Machine-learning estimates, not calculations

{"formula": "Os(0001)/CuInSe2(110)", "xc": "estimated r2SCAN+rVV10", "remark": "this method failed a lab check: work of separation", "interfacial work of separation [J/m2]": 1.97}
{"formula": "MnPt(001)/BaWO4(001)", "xc": "estimated r2SCAN+rVV10", "remark": "this method failed a lab check: work of separation", "interfacial work of separation [J/m2]": 1.02}
{"formula": "In(001)/GeS2(001)", "xc": "estimated r2SCAN+rVV10", "remark": "this method failed a lab check: work of separation", "interfacial work of separation [J/m2]": 0.3}
{"formula": "HgF2(110)/CdP2(100)", "xc": "estimated r2SCAN+rVV10", "interfacial work of separation [J/m2]": 1.43}